Surrogate-model predictions

Q: What does ML-predicted HSE06 hybrid DFT give for the scandium-arsenic pair (Sc_B–As_i) in cubic boron monoarsenide?
A: The pairing energy for E_F = E_v + E_g/2 (> 0 is attractive) is 0.43 eV.

Q: What does surrogate HSE06 hybrid DFT give for the fluorine-nitrogen pair (F_C–N_Si) in 4H-carborundum in P6_3mc?
A: The pairing energy for (F_C-N_Si)⁻¹ from F_C⁰ + N_Si⁻¹ (> 0 is attractive) is 3.17 eV.

Task: estimate the ML-predicted HSE06 hybrid DFT result for the niobium-hydrogen pair (Nb_Si–H_i) in low quartz (silicon(IV) oxide).
Answer: pairing energy for (Nb_Si-H_i)⁻¹ from Nb_Si⁰ + H_i⁻¹ (> 0 is attractive) 1.2 eV

Q: What does surrogate HSE06 hybrid DFT give for the tungsten-iron pair (W_Hf–Fe_i) in m-hafnium(IV) oxide?
A: The pairing energy for neutral pair from neutral constituents (> 0 is attractive) is 0.42 eV.

Task: estimate the estimated HSE06 hybrid DFT result for the arsenic-carbon pair (As_N–C_i) in GaN (gallium mononitride).
Answer: pairing energy for neutral pair from neutral constituents (> 0 is attractive) 0.3 eV

Q: What does ML-HSE06 hybrid DFT give for the oxygen-selenium pair (O_N–Se_N) in AlN (aluminium nitride)?
A: The pairing energy for (O_N-Se_N)⁰ from O_N⁻¹ + Se_N⁺¹ (> 0 is attractive) is 1.28 eV.

Q: What does ML-predicted HSE06 hybrid DFT give for the calcium-lutetium pair (Ca_Ga–Lu_Ga) in β-gallium sesquioxide?
A: The pairing energy for neutral pair from neutral constituents (> 0 is attractive) is 0.09 eV.

Task: estimate the ML-predicted HSE06 hybrid DFT result for the nitrogen-titanium pair (N_P–Ti_Ga) in GaP (gallium monophosphide).
Answer: pairing energy for (N_P-Ti_Ga)⁰ from N_P⁰ + Ti_Ga⁰ (> 0 is attractive) 0.33 eV

Q: What does ML-predicted HSE06 hybrid DFT give for the antimony-zirconium pair (Sb_Si–Zr_Si) in β-trisilicon tetranitride?
A: The pairing energy for (Sb_Si-Zr_Si)⁻² from Sb_Si⁻¹ + Zr_Si⁻¹ (> 0 is attractive) is 0.19 eV.

Q: What does surrogate HSE06 hybrid DFT give for K on Al's site next to a vacancy of Al in zinc-blende AlAs in F-43m?
A: The pairing energy for (K_Al-V_Al)⁻² from K_Al⁻¹ + V_Al⁻¹ (> 0 is attractive) is 1.1 eV.

Q: What does surrogate HSE06 hybrid DFT give for Na on Al's site next to Zr on La's site in rhombohedral LaAlO3 in R-3c?
A: The pairing energy for (Na_Al-Zr_La)⁻² from Na_Al⁻² + Zr_La⁰ (> 0 is attractive) is 0.39 eV.

Q: What does ML-predicted HSE06 hybrid DFT give for the carbon-potassium pair (C_La–K_i) in hexagonal lanthanum sesquioxide in P-3m1?
A: The pairing energy for n-type limit, E_F = E_c (> 0 is attractive) is 1.59 eV.

Task: estimate the surrogate HSE06 hybrid DFT result for the cadmium-vacancy pair (Cd_Hf–V_O) in ordered Hf0.5Zr0.5O2 in Pc (alloy in an ordered configuration).
Answer: pairing energy for E_F = E_v + E_g/2 (> 0 is attractive) 1.63 eV

Task: estimate the ML-predicted HSE06 hybrid DFT result for the sulfur-cobalt pair (S_O–Co_i) in cubic scandium sesquioxide in Ia-3.
Answer: pairing energy for (S_O-Co_i)⁺⁷ from S_O⁺⁴ + Co_i⁺³ (> 0 is attractive) -2.37 eV

Task: estimate the ML-estimated HSE06 hybrid DFT result for the chlorine-vacancy pair (Cl_O–V_Hf) in zircon-type hafnium(IV) silicate.
Answer: pairing energy for (Cl_O-V_Hf)⁻³ from Cl_O⁺¹ + V_Hf⁻⁴ (> 0 is attractive) 3.28 eV

Task: estimate the ML-estimated HSE06 hybrid DFT result for Be on Cd's site next to Sr on Cd's site in zinc-blende CdTe in F-43m.
Answer: pairing energy for p-type limit, E_F = E_v (> 0 is attractive) 0.21 eV

Task: estimate the estimated HSE06 hybrid DFT result for C on O's site next to interstitial Na in α-Al2O3 in R-3c.
Answer: pairing energy for E_F = E_v + E_g/2 (> 0 is attractive) 0.98 eV

Q: What does estimated HSE06 hybrid DFT give for the calcium-sulfur pair (Ca_B–S_N) in c-boron nitride?
A: The pairing energy for (Ca_B-S_N)⁺² from Ca_B⁺¹ + S_N⁺¹ (> 0 is attractive) is 0.19 eV.

Task: estimate the ML-HSE06 hybrid DFT result for the chlorine-zinc pair (Cl_O–Zn_Sn) in alpha-tin(II) oxide in P4/nmm.
Answer: pairing energy for neutral pair from neutral constituents (> 0 is attractive) 0.84 eV

Q: What does estimated HSE06 hybrid DFT give for the nitrogen-antimony pair (N_P–Sb_In) in InP (indium monophosphide)?
A: The pairing energy for E_F = E_v + E_g/2 (> 0 is attractive) is 0.05 eV.

Task: estimate the ML-estimated HSE06 hybrid DFT result for the niobium-titanium pair (Nb_Mo–Ti_Mo) in molybdenite (moly disulfide) in P6_3/mmc.
Answer: pairing energy for (Nb_Mo-Ti_Mo)⁻¹ from Nb_Mo⁻¹ + Ti_Mo⁰ (> 0 is attractive) -0.05 eV

Task: estimate the ML-HSE06 hybrid DFT result for Li on Ga's site next to interstitial Li in zinc-blende GaAs in F-43m.
Answer: pairing energy for (Li_Ga-Li_i)⁻¹ from Li_Ga⁻² + Li_i⁺¹ (> 0 is attractive) 0.97 eV

Task: estimate the ML-HSE06 hybrid DFT result for the manganese-lithium pair (Mn_Ca–Li_i) in CaF2 (calcium difluoride) in Fm-3m.
Answer: pairing energy for (Mn_Ca-Li_i)⁻¹ from Mn_Ca⁻¹ + Li_i⁰ (> 0 is attractive) 1.58 eV

Task: estimate the estimated HSE06 hybrid DFT result for the fluorine-beryllium pair (F_Ge–Be_i) in Ge (germanium).
Answer: pairing energy for (F_Ge-Be_i)⁺¹ from F_Ge⁺¹ + Be_i⁰ (> 0 is attractive) 2.16 eV